Predictions of a model fitted to DFT for possibly hypothetical materials (not first-principles results).

compound  symmetry  case  theory  remark  result
a-SiO₂/a-HfO₂ interface with Al–Lu oxide interlayer (cation ratio 75:25)  -  -  ML-r²SCAN  a learned potential made the glass; this method failed a lab check; the HfO2 is largely crystalline  threshold voltage shift ΔVth 0.025 V
MgGa₂SiSb₄  I-4, tetragonal  aluminum at an interstitial site (Alᵢ)  an ML model of the study of a defect (r²SCAN+rVV10, against HSE06's band edges)  further charges may be stable  energy of formation of the defect with the Fermi energy at the gap centre, in the growth limit that favours it 2.31 eV